According to ML-r²SCAN+D4, a neutral Se vacancy in SrCdSiSe4 (Ama2) (Se-rich) has a defect formation energy of 2.4 eV.
At the ML-DFT (r2SCAN) level, a neutral O vacancy in RbNdP4O12 (P1) (O-rich) shows a defect formation energy of 3.8 eV.
According to ML-r²SCAN+rVV10, the neutral point defect V_Co in monoclinic NiCo2Se4 (C2/m) (Co-rich limit) has a defect formation energy of 1.2 eV.
At the ML-DFT-PBEsol level, a neutral Co vacancy in MgCo2Ag (I4/mmm) (Co-rich) shows a defect formation energy of 0.7 eV.
According to ML-r²SCAN+rVV10, the neutral point defect V_Tl in tetragonal Tl2InAlP4 (I-4) (Tl-rich limit) has a defect formation energy of 2.9 eV.
According to ML-DFT (r2SCAN), the neutral point defect V_O in monoclinic WO3 (P2_1/c) (O-rich limit) has a defect formation energy of 3.8 eV.
At the ML-DFT (r2SCAN) level, a neutral Ti vacancy in NaTi2N3 (P-3m1) (Ti-rich) shows a defect formation energy of 8.7 eV.
At the ML-r²SCAN+rVV10 level, a neutral Nd vacancy in Nd4SmTm3S8 (R-3m) (Nd-rich) shows a defect formation energy of 1.4 eV.
According to ML-DFT (r2SCAN), the neutral point defect V_N in monoclinic BaSnNbN3 (C2) (N-rich limit) has a defect formation energy of 2.6 eV.
According to ML-DFT (r2SCAN), a neutral S vacancy in Ho4GaSbS9 (Aea2) (S-rich) has a defect formation energy of 2.4 eV.
At the ML-DFT (r2SCAN) level, a neutral Mg vacancy in Mg28In7Co2Pt6 (Pmma) (Mg-rich) shows a defect formation energy of 0.7 eV.
At the ML-DFT (r2SCAN) level, the neutral point defect V_Au in hexagonal La5In5Ag3Au3 (P6/mmm) (Au-rich limit) shows a defect formation energy of 1.7 eV.
At the ML-DFT (r2SCAN) level, the neutral point defect V_Ta in monoclinic GaTa3O9 (P2_1/m) (Ta-rich limit) shows a defect formation energy of 15.4 eV.
At the ML-DFT (r2SCAN) level, the neutral point defect V_Sn in hexagonal SmY2AlSnHg (P6_3mc) (Sn-rich limit) shows a defect formation energy of 3.4 eV.
According to ML-DFT (r2SCAN), a neutral Sr vacancy in SrB6O10 (P21/c) (Sr-rich) has a defect formation energy of 12.4 eV.
At the ML-r²SCAN+rVV10 level, the neutral point defect V_O in cubic Y2Pt2O7 (Fd-3m) (O-rich limit) shows a defect formation energy of 3.3 eV.
According to ML-r²SCAN+rVV10, the neutral point defect V_S in monoclinic Ag2TeS3 (Cc) (S-rich limit) has a defect formation energy of 1.0 eV.
According to ML-DFT (r2SCAN), a neutral Fe vacancy in VGaFe7Rh7 (Cmcm) (Fe-rich) has a defect formation energy of 1.4 eV.
According to ML-DFT (r2SCAN), the neutral point defect V_N in tetragonal MoHf3N4 (P4/mmm) (N-rich limit) has a defect formation energy of 1.4 eV.
According to ML-r²SCAN+rVV10, the neutral point defect V_S in triclinic Al2HfS5 (P-1) (S-rich limit) has a defect formation energy of 3.3 eV.
At the ML-DFT (r2SCAN) level, the neutral point defect V_C in triclinic Mn5Fe5C4 (P1) (C-rich limit) shows a defect formation energy of 0.3 eV.
According to ML-DFT (r2SCAN), the neutral point defect V_Pt in tetragonal Ag2PtF6 (P4_2/mnm) (Pt-rich limit) has a defect formation energy of 6.4 eV.
According to ML-DFT (r2SCAN), the neutral point defect V_O in monoclinic Ir3Ge8O17 (C2/m) (O-rich limit) has a defect formation energy of 3.1 eV.
At the ML-DFT (r2SCAN) level, the neutral point defect V_Mn in tetragonal Zr4MnTl2 (I4/mcm) (Mn-rich limit) shows a defect formation energy of 2.0 eV.
According to ML-DFT (r2SCAN), the neutral point defect V_Y in hexagonal Y3Fr3PdGa2 (P-62m) (Y-rich limit) has a defect formation energy of 1.6 eV.
At the ML-DFT (r2SCAN) level, the neutral point defect V_O in orthorhombic BaPd3O6 (Cmmm) (O-rich limit) shows a defect formation energy of 2.0 eV.
At the ML-DFT (r2SCAN) level, the neutral point defect V_Ga in orthorhombic ScMg5Ga2 (Immm) (Ga-rich limit) shows a defect formation energy of 1.4 eV.
According to ML-r²SCAN+U, the neutral point defect V_O in monoclinic Ba9Ra3Zn8O20 (Cm) (O-rich limit) has a defect formation energy of 3.8 eV.
At the ML-DFT (r2SCAN) level, the neutral point defect V_Te in monoclinic Ni2CdSnTe2S2 (C2) (Te-rich limit) shows a defect formation energy of 1.7 eV.
At the ML-r²SCAN+rVV10 level, the neutral point defect V_Te in monoclinic Tm5Te8 (C2/m) (Te-rich limit) shows a defect formation energy of 1.0 eV.
According to ML-DFT (r2SCAN), the neutral point defect V_W in tetragonal W3B2 (P4/mbm) (W-rich limit) has a defect formation energy of 0.8 eV.
According to ML-r²SCAN+U, a neutral O vacancy in Sn3GdTiO7 (I4mm) (O-rich) has a defect formation energy of 4.2 eV.